ML-r²SCAN gives PdTe on O-terminated diamond(001) an energy per unit interface area of -1.0 J/m2.

ML-r²SCAN gives the interface between dimolybdenum carbide and AlGaN₂(0001) an energy per unit interface area of 1.1 J/m2.

ML-r²SCAN gives the interface between antimony and AlGaN₂(000-1) an energy per unit interface area of 1.8 J/m2.

ML-r²SCAN gives Er3Si5 on GaAs(001) an energy per unit interface area of 0.0 J/m2.

ML-r²SCAN gives the interface between Zr₅Si₃ and β-Ga₂O₃(100) an energy per unit interface area of -2.2 J/m2.

ML-r²SCAN predicts that the interface between titanium aluminum carbide 312 and indium phosphide (110) has an energy per unit interface area of -1.0 J/m2.

ML-r²SCAN gives the interface between dinickel germanide and zinc sulfide (001) an energy per unit interface area of 1.3 J/m2.

ML-r²SCAN predicts that the interface between nickel monosilicide and CdZnTe₂(001) has an energy per unit interface area of 1.3 J/m2.

ML-r²SCAN predicts that the interface between ScZn₁₂ and zinc oxide (000-1) has an energy per unit interface area of -0.4 J/m2.

ML-r²SCAN predicts that La on InGaP2(110) has an energy per unit interface area of -3.6 J/m2.

ML-r²SCAN predicts that the interface between gadolinium disilicide and AlGaAs₂(110) has an energy per unit interface area of -0.2 J/m2.

ML-r²SCAN gives the interface between Ti₂Ga and SiGe(110) an energy per unit interface area of 0.4 J/m2.